# Output of a DFT surrogate (not first-principles results)

Ra4As2O (I4mm) / ML-r2SCAN / Young's modulus 44.7 GPa
hexagonal Ca$_{3}$InN$_{3}$ (P6$_{3}$/m, #176) / ML-r2SCAN / Young's modulus 122 GPa